formula, space group, functional, ΔE_f [eV atom⁻¹]
Ta₂Si₂Ni₁₁B₂Rh, P3̄m1, ML-DFT-r2SCAN, -0.38